A fitted model's guesses for known or invented materials (not simulated directly):

With ML-r²SCAN+rVV10, we obtain for orthorhombic C5H3ClCuN2O2 [No. 57] a m_h* of 4.7 m₀.
Calculations on orthorhombic BeN2Th [No. 33] with ML-r²SCAN yield a m_h* of 1.27 m₀.
With ML-r²SCAN+rVV10, we obtain for trigonal Ag2SeSrTe [No. 156] a m_h* of 0.59 m₀.
Calculations on triclinic C24H20Te2N4O10 [No. 2] with ML-r²SCAN+rVV10 yield a m_h* of 6.3 m₀.